Source of all values: a machine-learned model estimating the named method's output, not calculations or measurements. Some random noise has been added.

We consider Pd at an interstitial site sitting between the TiGe2 film and the SiGe(100) surface (remark: an idealized interface), for which the estimated r²SCAN bulk-to-interface segregation energy is -1.57 eV.
In estimated HSE06, the binding energy of the complex for neutral defects (> 0 is attractive) associated with a selenium substitutional adjacent to gold in an interstitial position in Si-I is 1.0 eV.
Method: estimated HSE06; property: binding energy of the complex (neutral pair from neutral constituents, positive means attraction); structure: the (Zr_Si–Ba_Si) defect complex in diamond cubic Si; value: about 2.39 eV.
Applied to Al on Ge's site next to Br on Si's site in zinc-blende SiGe (F-43m, an ordered alloy), estimated HSE06 gives the pair binding energy (neutral defects, energy released on pairing) as 2.27 eV.
Our estimated HSE06 estimate of the binding energy for neutral defects (positive means attraction) for N on Ge's site next to Pd on Ge's site in zinc-blende SiGe (F-43m, an ordered alloy) is about 1.2 eV.
With the estimated HSE06 functional, the complex binding energy for neutral defects (> 0 is attractive) for a pair made of a Mn interstitial defect and a Sn-for-B substitution in h-boron nitride (#194) works out to 2.1 eV.
Evaluating the interfacial segregation energy for Bi substituting for Si in the interfacial region of amorphous Ho2Si2O7/Si(100) (remark: an idealized interface; a learned potential made the glass) with estimated r²SCAN gives -0.7 eV.
Density functional theory with estimated HSE06 puts the binding energy for neutral defects (isolated defects minus complex) for interstitial Hf next to interstitial S in 2H-WSe2 (P63/mmc) at 1.8 eV.
Method: estimated r²SCAN; property: segregation energy (minimum dopant energy over interface sites minus its energy within the semiconductor); structure: In substituting for Si at the interface of SiGe(100) with an overlayer of LaSi2 (ThSi2 type) (remark: an idealized interface); value: -1.2 eV.
Based on estimated r2SCAN+rVV10, the film-substrate work of separation (including relaxation, with the impurity remaining on the surface where it is more stable) for Cr(110)/La2O3(0001) with N at 0.56 monolayer coverage between film and substrate (remark: this method failed a lab check: a work of adhesion's change between two substrates) is estimated at 1.3 J m⁻².
Estimated neutral-interstitial binding energy for the defect in germanium made by adding interstitial Au to a single C3V defect (estimated HSE06): about 4.3 eV.
Method: estimated r²SCAN; property: segregation energy (final minus initial energy as the dopant leaves the semiconductor interior for the best interface site); structure: the NbCrN/Si(100) interface with substitutional Ge on the Si site (remark: an idealized interface); value: -0.2 eV.
The estimated r²SCAN result for the segregation energy (best interface site versus semiconductor bulk, negative values favour pile-up) of Te substituting for Si sitting between the YGa6 film and the SiGe(100) surface (remark: an idealized interface) is -0.63 eV.
As for Ba(110) deposited over 2.0 atoms of H per square nanometre on TiN(110) (remark: this method has passed no lab check, and failed one on pairs that react), the relaxed separation work (lower of the values for leaving the impurity on the film or on the substrate) with estimated r2SCAN+rVV10 comes out at about 2.3 J m⁻².
